Neural-network predictions for real and hypothetical materials (not calculations):

## Mg3V2O8 in Cmce
ML-r2SCAN meta-GGA results
ion-clamped dielectric constant: 3.62

## tetragonal C1 Cr1 O5 in P4/n
ML-HSE06, on the structure from r2SCAN+rVV10 results
HSE06 electronic dielectric constant: 3.90

## LiAcBe4H12 in P4bm
ML-r2SCAN meta-GGA results
electronic contribution to the dielectric constant from r2SCAN: 3.55

## GaCr3HfSe8 in R3m
ML-r2SCAN meta-GGA results
electronic contribution to the dielectric constant from r2SCAN: 10.3

## tetragonal Al1 Ba1 O6 Sr1 Ta1 in P4/nmm
ML-r2SCAN meta-GGA results
ion-clamped dielectric constant: 4.19

## trigonal zirconium molybdate in P-3m1
ML-r2SCAN and r2SCAN+rVV10 results
ion-clamped dielectric constant: 3.84

## orthorhombic Li1 O4 Si1 Tm1 in Pnma
ML-r2SCAN meta-GGA results
ion-clamped dielectric constant: 3.03

## monoclinic Cr2 Ga1 Na1 O4 in P2_1/m
ML-r2SCAN+U and HSE06 results
ion-clamped dielectric constant: 4.31

## SnN2O4 in P21/c
ML-HSE06 hybrid DFT results
ion-clamped dielectric constant: 3.30

## NaScTe2 in R-3m
ML-HSE06 hybrid DFT results
ion-clamped dielectric constant: 7.25

## triclinic tetratitanium heptoxide in P1
ML-HSE06 hybrid DFT results
ion-clamped dielectric constant: 6.85

## Li2LaAl3V2O12 in C2
ML-HSE06 hybrid DFT results
ion-clamped dielectric constant: 3.47